Properties predicted by machine learning for possibly hypothetical materials (not simulated directly).

| compound | symmetry | method | hole polaron stabilization energy [meV] |
|---|---|---|---|
| monoclinic K1 Nd1 O3 Pt1 | C2/m | ML-r2SCAN meta-GGA | 210 |
| orthorhombic Ac3 Dy1 O8 W4 | Fmm2 | ML-r2SCAN meta-GGA | 69 |
| Sb2Te2S | R3m | ML-r2SCAN+rVV10 and r2SCAN | 9.5 |
| Cd2SnSiP4 | I-4 | ML-r2SCAN meta-GGA | 10.6 |
| tetragonal Bi1 La1 O2 Te1 | I4mm | ML-r2SCAN meta-GGA | 75 |
| triclinic Ag6 Ba2 Ca1 Se6 | P1 | ML-r2SCAN meta-GGA | 32 |
| monoclinic Al4 Cd1 Lu1 Sb4 Se2 | Cm | ML-r2SCAN+rVV10 and r2SCAN | 14.6 |
| orthorhombic Al1 In1 S5 Sr2 | Cmc21 | ML-r2SCAN meta-GGA | 104 |
| orthorhombic Cs1 Mn1 S3 Tb1 | Cmcm | ML-r2SCAN meta-GGA | 120 |
| monoclinic Ag2 Mg1 S3 Se1 Si1 | Cm | ML-r2SCAN meta-GGA | 49 |
| orthorhombic Br1 O4 P1 Pb2 | Ama2 | ML-r2SCAN meta-GGA | 148 |
| tetragonal Cd2 Ge1 P4 Si1 | I-4 | ML-r2SCAN meta-GGA | 8.7 |
| monoclinic In1 Na1 Se3 Zn1 | P21/m | ML-r2SCAN+rVV10 and r2SCAN | 48 |
| monoclinic As1 P2 S6 Tl1 | P21 | ML-r2SCAN meta-GGA | 57 |
| orthorhombic Ga1 S6 Y3 | Cmc21 | ML-r2SCAN meta-GGA | 72 |
| orthorhombic As1 Li3 O4 | Immm | ML-r2SCAN meta-GGA | 379 |
| orthorhombic Al1 Ba2 Sc1 Se5 | Cmc21 | ML-r2SCAN+rVV10 and r2SCAN | 59 |
| monoclinic S1 Se3 Si2 | Cm | ML-r2SCAN+rVV10 and r2SCAN | 46 |
| monoclinic Ag2 Ge1 S3 Te1 Zn1 | Cm | ML-r2SCAN+rVV10 and r2SCAN | 19.2 |
| rhombohedral Mg1 Ni1 Se2 | R-3m | ML-r2SCAN meta-GGA | 29 |
| Lu6Si14Hg3Se24S16 | P21/c | ML-r2SCAN+rVV10 and r2SCAN | 51 |
| monoclinic Cd1 Li4 S7 Sn2 | Cc | ML-r2SCAN meta-GGA | 85 |
| monoclinic Ag6 I1 P1 S5 | Cc | ML-r2SCAN meta-GGA | 39 |
| Na3SrBiO5 | C2/m | ML-r2SCAN meta-GGA | 352 |
| monoclinic Ba6 Bi4 O15 Sc2 | C2/m | ML-r2SCAN meta-GGA | 165 |
| tetragonal As4 Cd1 Mg1 Si2 | I-4 | ML-r2SCAN meta-GGA | 7.7 |
| hexagonal Ag1 Lu3 S7 Sn1 | P63 | ML-r2SCAN meta-GGA | 53 |
| trigonal Bi2 Mg2 Sr1 | P-3m1 | ML-r2SCAN+rVV10 and r2SCAN | 9.9 |
| monoclinic Cs2 Ge1 Na2 O6 Ti1 | C2/m | ML-r2SCAN meta-GGA | 333 |
| trigonal As4 Ge1 Na4 Sn3 | P-3m1 | ML-r2SCAN+rVV10 and r2SCAN | 13.4 |
| Al7Zn4As3O22 | P21 | ML-r2SCAN meta-GGA | 427 |
| cubic Cs3 Se4 Ta1 | I-43m | ML-r2SCAN+rVV10 and r2SCAN | 73 |